These calculated values have been blurred a little, so none is exact.

If approximate r²SCAN+rVV10 is used for Ti3Se4 (10-10)/TiSi (001), the resulting interfacial work of separation is about 2.2 J/m2.
The predicted interfacial work of separation for As (0001)/SiO2 (101) [I-42d] (remark: this method failed a lab check: work of separation), using approximate r²SCAN+rVV10, is about 0.79 J/m2.
What does approximate r²SCAN+rVV10 give for the interfacial work of separation of La4Ti3O12 (0001)/SnO2 (101)? about 1.7 J/m2.
Applied to MoN (11-20)/tetragonal MoO2 (101), approximate r²SCAN+rVV10 gives the interfacial work of separation as about 3.87 J/m2.
At the approximate r²SCAN+rVV10 level, the interfacial work of separation for a Cr (110) coating on Ta-terminated Ta2B (001) (remark: this method failed its lab check) is 4.26 J/m2.
The approximate r²SCAN+rVV10 prediction for the interfacial work of separation of P4132 Mo3Al2C(100) on Fm-3m LaBi(100) is about 2.4 J/m2.
With the approximate r²SCAN+rVV10 functional, the interfacial work of separation for TmN (100)/rhombohedral Al2O3 (0001) works out to 2.2 J/m2.
Result for Nb5Si3 (110)/Ru2Si (010), approximate r²SCAN+rVV10 level, interfacial work of separation: about 4.44 J/m2.
If you need the interfacial work of separation for NiSi2 (110)/hexagonal MoTe2 (0001) (remark: this method failed a lab check: work of separation), approximate r²SCAN+rVV10 gives about 1.28 J/m2.
For BaO2 (001)/CaMoO4 (001), the interfacial work of separation at the approximate r²SCAN+rVV10 level of theory is about 0.52 J/m2.
Going by approximate r²SCAN+rVV10, the interfacial work of separation for Ca (100)/BaWO4 (001) (remark: this method failed a lab check: work of separation) should be 1.5 J/m2.
With the approximate r²SCAN+rVV10 functional, the interfacial work of separation for a Re (0001) coating on N-terminated tungsten carbide-structured TaN (0001) works out to 4.36 J/m2.
Evaluating the interfacial work of separation for PdTe (10-10)/RhF3 (10-14) (remark: this method failed a lab check: work of separation) with approximate r²SCAN+rVV10 gives 1.52 J/m2.
